Sr7Al10 (R-3m) / ML-r2SCAN meta-GGA / B_0 39 GPa
amorphous Te0.78Ta0.15Hf0.07Ox / ML-r2SCAN+rVV10 (remark: a learned potential made the glass) / energy of formation ΔE_f -1.6 eV per atom
amorphous Ti0.37S0.27As0.25Ge0.11 / ML-r2SCAN with HSE06's shift (remark: a learned potential made the glass; this method failed a lab check) / estimated optical band gap E_g from the Tauc plot 2.0 eV
Hf4Zr3CN4 (P2/c), (21-1) surface / ML-r2SCAN meta-GGA / surface energy per unit area 1.9 J m-2
Ba2Nb15Pb6O45 (P-6m2) / ML-r2SCAN meta-GGA / B_0 119 GPa
Dy2Ni2In (Cmmm), neutral In-site vacancy, In-rich / ML-r2SCAN meta-GGA / ΔE_f 2.3 eV
amorphous silicon yttrium oxynitride (Si0.93Y0.07O1.196N0.513) / ML-r2SCAN meta-GGA (remark: a learned potential made the glass) / estimated band gap (tail states included) 3.6 eV
Sc3AsSe6 (C2/m) / ML-HSE06 hybrid DFT / estimated E_gap 1.7 eV
amorphous arsenic-tellurium (30 at.% As and 70 at.% Te) / ML-r2SCAN+D3 (remark: a learned potential made the glass) / per-atom formation energy 0.1 eV per atom
Fm-3m TiN(100) on P63/mmc BaNiO3(10-10) / ML-r2SCAN+rVV10 with HSE06 band edges (remark: this method failed a lab check) / electron barrier height 0.5 eV
In0.75Al0.25P/In0.3125Al0.6875As0.875P0.125 on GaAs(001) / ML-HSE06 + SOC (remark: this method failed a lab check) / ΔE_v (first layer relative to the second layer) -0.2 eV
monolayer SnSe on Pt(111) / ML-r2SCAN+rVV10 with HSE06 band edges (remark: this method failed a lab check) / electron barrier height 0.9 eV